Estimates for ideal, clean interfaces

film of α-Al(111) on SiO₂(101) [P4₁2₁2] by estimated r2SCAN+rVV10 (remark: this method failed a lab check: work of separation) -> work of separation W_sep 2 J m⁻²
film of marcasite-type CuSe₂(010) on WC-type ZrTe(112̄0) by estimated r2SCAN+rVV10 -> work of separation W_sep 1.7 J m⁻²
P-3m1 MgI2(0001) on Fm-3m NaBr(100) by estimated r2SCAN+rVV10 -> work of separation W_sep 0.2 J m⁻²
Ni(001)/Bi₂O₃(010) by estimated r2SCAN+rVV10 (remark: this method failed a lab check: a work of adhesion's change between two substrates) -> work of separation W_sep 1.3 J m⁻²
Cu(111)/Sn-terminated SrSnO₃(010) by estimated r2SCAN+rVV10 (remark: this method failed a lab check: a work of adhesion's change between two substrates) -> work of separation W_sep 1.6 J m⁻²
film of α-BiNbO₄(010) on rhombohedral Ba₃As₂O₈(0001) by estimated r2SCAN+rVV10 -> work of separation W_sep 0.7 J m⁻²
R-3c Ti2O3(01-12) on Im-3m Nb(110) by estimated r2SCAN+rVV10 -> work of separation W_sep 2.6 J m⁻²
film of D03 LaMg₃(110) on orthorhombic MgTe₂O₅(001) by estimated r2SCAN+rVV10 (remark: this method failed a lab check: work of separation) -> work of separation W_sep 3.6 J m⁻²